La6SnGe2Te3 (C2/m) | ML-r2SCAN+rVV10 | plasma frequency 1.03 eV
Zr6B18MoW4 (P-3m1) | ML-r²SCAN | plasma energy in r2SCAN 4.17 eV
Ba2Mg7AlSn3Pd5 (R3m) | ML-r²SCAN | plasma frequency 4.03 eV
Sc2IrPdAl4 (Amm2) | ML-r²SCAN | plasma frequency 4.11 eV
Zr2NbRh3 (P3m1) | ML-r²SCAN | plasma frequency 3.21 eV
Y2TaCo4Si3 (P-4m2) | ML-r²SCAN | plasma frequency 2.39 eV
V12TiSn3 (Pbam) | ML-r²SCAN | plasma frequency 1.57 eV
Sr25Ir10Pt3Au2 (Pmmm) | ML-r²SCAN | plasma frequency 1.75 eV
Hf3Ni3AsP3Pd (Pm) | ML-r²SCAN | plasma frequency 1.42 eV
Ti4AuZn (P4/mmm) | ML-r²SCAN | plasma frequency 3.31 eV
Nb2Mo3Si (P63/mmc) | ML-r²SCAN | plasma frequency 3.72 eV
Nb2FeNi3 (P63/mmc) | ML-r²SCAN | plasma frequency 2.52 eV
Dy3Cu4Sn4 (Immm) | ML-r²SCAN | plasma frequency 3.15 eV
GdAcO2 (P63/mmc) | ML-r²SCAN | plasma frequency 1.92 eV
La4TiAlNiPd4 (I-4) | ML-r²SCAN | plasma energy in r2SCAN 2.14 eV
Ca2ScPd3As4 (P-4m2) | ML-r²SCAN | plasma frequency 3.12 eV
Zr2Be4Fe5Si4Ru (I4/mmm) | ML-r²SCAN | plasma frequency 2.75 eV
CrRh2Pt8 (C2/m) | ML-r²SCAN | plasma frequency 4.02 eV
Nb5As (Cmmm) | ML-r²SCAN | plasma frequency 3.97 eV
Ag5Bi3Sb4N (P-3m1) | ML-r2SCAN+rVV10 | plasma frequency 3.81 eV
CrPd5Ag4 (R-3m) | ML-r²SCAN | plasma frequency 4.18 eV
V2WMo (F-43m) | ML-r2SCAN, from the Fermi surface | mean plasma frequency 7.44 eV
La5CoGa2 (Pbam) | ML-r²SCAN | plasma frequency 1.99 eV
MgZr5Pd4 (P4/mmm) | ML-r²SCAN | plasma frequency 4.08 eV
Mg4Zn4InGa3Sb2 (Pm) | ML-r²SCAN | plasma frequency 4.43 eV
Al18Cu4Sn4Pd7Au3 (Pmm2) | ML-r²SCAN | plasma frequency 4.96 eV
Zr2Fe2Ir2GaAl (P-4m2) | ML-r²SCAN | plasma frequency 2.37 eV
Sc4Hf3Zr (C2/m) | ML-r²SCAN | plasma frequency 2.88 eV
La2HfO4 (P63/mmc) | ML-r²SCAN | plasma frequency 1.71 eV
La4SiSb2Se (R-3m) | ML-r2SCAN+rVV10 | plasma frequency 1.38 eV
FeCu2Ag (P4mm) | ML-r²SCAN | plasma frequency 6.42 eV
TmCuPb (P63mc) | ML-r²SCAN | plasma frequency 2.08 eV